Estimates, from a fitted model

Table. ML-estimated phonon thermal conductivity [W/(m K)].
BaAg$_9$Ge$_4$ 0.64
Ba$_{0.34}$Nb$_{0.51}$CoSb 3.3
Mn$_2$NbGe 10
Ag2ZnSnTe4 [I-42m] 1.0
Ca$_5$Ga$_2$Sn$_6$ 1.5
Nb$_{0.776}$Ta$_{0.024}$CoSb 3.9
CoTa$_{0.648}$AsS$_{0.162}$ 4.1
Sn$_2$SiAs$_3$ [#12] 4.1
Sb$_{1.89}$Cu$_{0.11}$S$_3$ 1.0
Ce0.91Co3.68Ni0.32Sb11.97 2.1
CdNi0.9Pd0.1Tm4 1.8
GaGePd [#44] 2.2
CsTbGeO$_4$ 2.0
BaLu4Pd 1.7
ordered GeTe$_{0.5}$S$_{0.5}$ [#160] 1.2
BaAg$_2$GeTe$_4$ 0.40
SrIn$_2$SiSe$_6$ 0.9
GeTe0.9O0.1S 1.4
Sr$_3$HfBi$_5$ 0.9
Cs$_3$NbSe$_2$S$_2$ 0.54
Ca$_5$Ga$_2$Sb$_6$ 1.2
HoAgP2 3.7
K$_9$Al$_3$Cd$_6$P$_{10}$ 1.4
ZrFeAs 9